compound & space group & functional & bulk modulus B$_0$ [GPa] \\
\hline
ordered YNiGa$_{1.5}$Al$_{0.5}$ & P3m1 & ML-r²SCAN & 100 \\